Task: estimate the ML-r2SCAN result for Ir3Co on amorphous ZrO2 (remark: a learned potential made the glass).
Answer: rigid work of separation 2.02 J m⁻²

Task: estimate the ML-r2SCAN result for CdZn$_{3}$Se$_{4}$ (space group I$\bar{4}$2m) (temperature: 300).
Answer: isotopically pure average lattice thermal conductivity at room temperature (r2SCAN, BTE) 8.4 W/m-K

Q: What does ML-r2SCAN give for ScZnIn (space group P6$_{3}$/mmc)?
A: The plasma energy is 4.38 eV.

Task: estimate the ML-r²SCAN+rVV10 with HSE06 band edges result for neodymium oxybromide (001)/cubic cesium lead bromide (100) (remark: 4f levels left out).
Answer: VBM of NdOBr relative to CsPbBr$_{3}$ -2.62 eV

Task: estimate the ML-r²SCAN+rVV10 result for the PaZn$_{3}$Ga$_{6}$P$_{10}$ (113) surface (space group P4/mmm).
Answer: surface energy γ 0.89 J m⁻²

Q: What does ML-r2SCAN give for YScCS (space group R3m)?
A: The formation energy from the elements is -1.50 eV/atom.

Task: estimate the ML-r²SCAN with HSE06's shift result for amorphous Si83Hf17 oxynitride with 32% N (remark: a learned potential made the glass; this method failed a lab check).
Answer: estimated Tauc optical gap 4.54 eV

Q: What does ML-r²SCAN+rVV10 give for the Ti$_{3}$C$_{2}$Cl$_{2}$/ML molybdenum diselenide junction?
A: The unrelaxed W$_{sep}$ is 0.28 J m⁻².

Q: What does ML-r2SCAN give for TlLaIn4I4Br4 (space group I-4) (at 300 K)?
A: The lattice thermal conductivity without isotope scattering is 0.240 W/m-K.

Q: What does ML-r2SCAN give for Mn$_{3}$Pd on amorphous zirconia (remark: a learned potential made the glass)?
A: The rigid work of separation is 1.92 J m⁻².

Task: estimate the ML-r²SCAN+D3 result for amorphous Sb11Si7Se82 (remark: a learned potential made the glass).
Answer: E$_{form}$ -0.07 eV/atom

Q: What does ML-r²SCAN+rVV10 give for copper(111) on top of calcium sulfide (100) (remark: this method failed a lab check)?
A: The work of interfacial separation is 0.93 J m⁻².